Estimates from a network trained on simulations for known or invented materials (not first-principles results)

Calculations on amorphous Ta71Si29 oxide with ML-r²SCAN (remark: a learned potential made the glass) yield a formation energy per atom of -2.91 eV/atom.
With ML-r²SCAN, we obtain for amorphous Si45Sr44Sc11 oxide (remark: a learned potential made the glass) a formation energy per atom of -3.23 eV/atom.